ML-r2SCAN with HSE06's shift gives amorphous silicon tantalum lanthanum oxide (Ta/(Si+Ta+La) = 0.39, La/(Si+Ta+La) = 0.18) (remark: a learned potential made the glass; this method failed a lab check) a predicted Tauc gap of 5.19 eV.